# Neural-network predictions for known or invented materials (not calculations)

ML-r2SCAN run on Al2O3/crystalline AuMo interface (remark: a learned potential made the glass; this method failed a lab check) finished: gate electrode EWF = 4.64 eV
ML-r²SCAN on a learned potential's paths run on Cr3Bi (Pm-3n), Cr migration by the vacancy mechanism, path: the easiest finished: migration energy ΔE_m = 0.85 eV
ML-HSE06 + spin-orbit coupling run on AlAs0.9375Sb0.0625/ZnSe0.9375Te0.0625 on Si0.125Ge0.875(110) (remark: this method failed a lab check) finished: valence band lineup (AlAs0.9375Sb0.0625 measured from ZnSe0.9375Te0.0625) = 0.56 eV
ML-HSE06 run on GeHfO4 (No. 63) finished: estimated electronic band gap = 4.97 eV
ML-r2SCAN run on ErWO4Br (No. 12) finished: bulk elastic modulus = 72 GPa
ML-r²SCAN+U run on AgBiCr2O8 (P-3m1) finished: hole effective mass m_p* = 6.2 m₀
an ML model of a dielectric-dependent hybrid + spin-orbit coupling run on LaAl0.5Ga0.5O3/Sr0.5Pb0.5TiO3 heterostructure, pseudomorphic on La0.5Y0.5ScO3(001) (remark: this method failed a lab check) finished: conduction band lineup (Sr0.5Pb0.5TiO3 measured from LaAl0.5Ga0.5O3) = -1.90 eV
ML-r²SCAN+rVV10 run on PtIrBr7 (No. 11) finished: E_form = -0.34 eV atom⁻¹
ML-r²SCAN+U run on K22CaCu8O16 (C2) finished: m_e* = 1.06 m₀
ML-r2SCAN run on Y12Al6Sb (No. 204) finished: shear modulus of elasticity = 33.0 GPa
ML-RPBE run on Na2CdO2(101) surface (No. 139) finished: energy of hydrogen adsorption with the revised Perdew–Burke–Ernzerhof (RPBE) functional = -0.16 eV
ML-r²SCAN+rVV10 with HSE06 band edges run on P-62m TaN(10-11) on P41212 SiO2(100), fit 3 (remark: this method failed a lab check) finished: n-type Schottky barrier = 3.00 eV
ML-r2SCAN run on Ti2Ni3CuAl2 (Cm) finished: estimated electronic band gap = 0.00 eV
ML-HSE06 run on Ag2UF6(010) surface (No. 63), from the bulk band edges finished: VBM depth below vacuum = 6.82 eV
ML-r²SCAN+rVV10 run on amorphous S69Si31 oxide (remark: a learned potential made the glass) finished: density (d) = 2.68 g cm⁻³
ML-r²SCAN+rVV10 run on a-SiC:H (55 at.% Si, 26 at.% C and 19 at.% H, density 1.996 g/cm³) (remark: a learned potential made the glass) finished: Young's modulus of elasticity = 91 GPa
ML-r2SCAN run on Sr3Ta2V2Cd3O16 (I-4m2) finished: mean linear CTE at 300 K = 7.0 10⁻⁶/K
ML-r2SCAN run on Si3As4 (I-42m), temperature: 300 finished: isotropic average of the lattice thermal conductivity tensor at 300 K without isotopic disorder (phonon Boltzmann equation, r2SCAN meta-GGA) = 21.4 W/(m K)
ML-r2SCAN run on SrZr2N3 (No. 71) (remark: without LO-TO splitting) finished: maximum zone-center phonon frequency (no LO-TO splitting) = 688 cm⁻¹
ML-HSE06 + spin-orbit coupling run on In0.3125Ga0.6875As0.4375P0.5625/AlAs heterostructure, pseudomorphic on GaAs(001) (remark: this method failed a lab check) finished: conduction band lineup (AlAs measured from In0.3125Ga0.6875As0.4375P0.5625) = 0.08 eV
ML-r²SCAN+rVV10 run on Au(001) on top of Y2Si2O7(111) (remark: this method failed a lab check) finished: interface separation energy = 0.70 J/m²
ML-r2SCAN run on amorphous As85Ba8Y7 oxide (remark: a learned potential made the glass) finished: ΔE_form = -2.01 eV atom⁻¹
ML-r²SCAN+rVV10 run on BaZnSnAs (No. 139) finished: estimated electronic band gap = 0.00 eV
ML-r2SCAN run on BiPd2Al5 (No. 71) finished: shear modulus of elasticity = 38.1 GPa
ML-r²SCAN+rVV10 run on CaSn2ZnTe2O12 (No. 109) finished: bulk elastic modulus = 174 GPa
ML-r²SCAN+rVV10 run on Cs2NaMoO3F3(01-12) surface (No. 146) finished: specific surface energy = 0.41 J/m²
ML-r2SCAN run on Sr2Ca3O5 (No. 11) finished: E_form = -3.08 eV atom⁻¹
ML-r2SCAN run on InWN3 (No. 4) finished: electronic contribution to the dielectric constant from r2SCAN = 6.13
ML-r²SCAN+rVV10 run on HgIn(01-12) [R-3m]/4H SiC(10-10) junction (remark: this method failed a lab check) finished: work of separation per unit area = 2.13 J/m²
ML-PBE0 run on LiYSe2 (P-6m2) finished: estimated electronic band gap = 2.98 eV
ML-r2SCAN run on Gd2Zn2O5(320) surface (No. 33) finished: specific surface energy = 1.10 J/m²
ML-HSE06 run on Cs4ZnAs2 (R-3m), interstitial As (remark: further charges may be stable) finished: ε(1+/0) − E_v = 0.25 eV